Rough figures, taken from calculations and perturbed at random.

[approximate DFT-r2SCAN] The change in ΔEv and ΔEc (GaAs − Ge) for lead occupying the germanium site at the interface of GaAs grown on (001)-oriented germanium (0.78×10¹⁴ atoms/cm²) is 0.03 eV.
The predicted change in band lineup (In₀.₅Al₀.₅P minus In₀.₅Ga₀.₅P) for B substituting for Al, Ga or In at the In₀.₅Al₀.₅P/In₀.₅Ga₀.₅P(001) interface (1.55×10¹⁴ atoms/cm²), using approximate DFT-HSE06, is about -0.01 eV.
The change in ΔEv and ΔEc (GaAs − Ge) obtained with approximate DFT-HSE06 for carbon occupying the germanium site at the interface of GaAs grown on (001)-oriented germanium (1.55×10¹⁴ atoms/cm²) is about 0.1 eV.
For the oxygen interstitial defect at the interface formed by GaAs on the (110) face of germanium (1.46×10¹⁴ atoms/cm²), the approximate DFT-HSE06 change in ΔEv and ΔEc (GaAs − Ge) is about 0.1 eV.
The change in band lineup (In₀.₂₅Ga₀.₇₅As minus GaAs) obtained with approximate DFT-HSE06 for Sb_As at the In₀.₂₅Ga₀.₇₅As/GaAs(001) interface (1.56×10¹⁴ atoms/cm²) is 0.01 eV.
Modelling Fe_Al or Fe_Ga at the AlN/GaN(0001) interface (2.85×10¹⁴ atoms/cm²) with approximate DFT-HSE06, one finds that the change in band lineup (AlN minus GaN) is about -0.1 eV.
Approximate DFT-r2SCAN | Pb in place of Ge or Si at the interface of Ge on Si0.25Ge0.75(001) (1.59×10¹⁴ per cm²) (remark: the alloy is an ordered stand-in) | change in the band offsets of Ge relative to Si₀.₂₅Ge₀.₇₅ | 0.0 eV
Here the change in band lineup (Al₀.₂₅Ga₀.₇₅N minus GaN) for Te in place of N at the interface of Al0.25Ga0.75N on GaN(0001) (2.85×10¹⁴ per cm²) is given by approximate DFT-HSE06 as about 0.1 eV.
The approximate DFT-r2SCAN value of the change in band lineup (AlAs minus GaAs) for Bi_As at the AlAs/GaAs(001) interface (0.78×10¹⁴ atoms/cm²) is 0.00 eV.
Density functional theory with approximate DFT-r2SCAN puts the change in band lineup (In₀.₂₅Ga₀.₇₅As minus GaAs) for Sc_Ga or Sc_In at the In₀.₂₅Ga₀.₇₅As/GaAs(001) interface (1.56×10¹⁴ atoms/cm²) at about -0.01 eV.
